At the ML-r2SCAN+rVV10 with HSE06 band edges level, hydrogen at an interstitial site in orthorhombic ordered Bi2Se1.5S1.5 [Pmc2_1] (in the growth that favours it most) (remark: further charges may be stable) shows a ΔH_f (E_F = E_VBM + E_g/2) of 0.61 eV. At the ML-r2SCAN+rVV10 level, tetragonal AgZn2InSe4 [I-42m] shows a Tr(κ_L)/3 of the isotopically pure material at 300 K (BTE, r2SCAN functional) of 2.55 W m-1 K-1. According to ML-DFT-r2SCAN, hafnium oxide with a crystalline BeAlN2 metal gate (remark: a learned potential made the glass; this method failed a lab check) has an effective work function of 3.94 eV. At the ML-HSE06 with spin–orbit coupling level, the germanium/Si0.5Ge0.5 heterojunction (substrate: MgS0.875Se0.125(110)) (remark: this method failed a lab check) shows a VBO (Ge − Si0.5Ge0.5) of 0.34 eV. According to ML-DFT-HSE06, amorphous S83Ta11Al6 oxynitride with 24% N (remark: a learned potential made the glass) has a predicted E_g including tail states of 3.60 eV. At the ML-DFT-r2SCAN level, tetragonal Ca2VO3(NbO4) [I-42m] shows an effective mass (holes) of 4.3 m₀. At the ML model of a learned potential level, amorphous Si66Y30Ti4 oxynitride with 36% N shows a density of 3.56 g/cm³. According to ML-r2SCAN+rVV10 with HSE06 band edges, a substitutional fluorine impurity at the selenium site in hexagonal zinc selenide (ZnSe) [P6_3mc] (in the growth that favours it most) (remark: further charges may be stable) has a ΔH_f (E_F = E_VBM + E_g/2) of 1.22 eV. At the ML-DFT-r2SCAN level, the Pt3Sn/InGaAs2 (001) interface shows an interface energy of 0.36 J/m^2. According to an ML model of the study of a defect (r2SCAN, against HSE06's band edges), a substitutional carbon impurity at the oxygen site in orthorhombic Tl2U2O7 [Imma] (remark: further charges may be stable) has a defect formation energy for a midgap Fermi level, minimized over the allowed atomic chemical potentials of 5.72 eV. According to ML-r2SCAN+D4, LaRhTeO6 [P312] has a bulk modulus of 149 GPa. At the ML-DFT-HSE06 level, cubic Ba2ScRuO6 [Fm-3m] shows an electronic contribution to the dielectric constant of 5.47.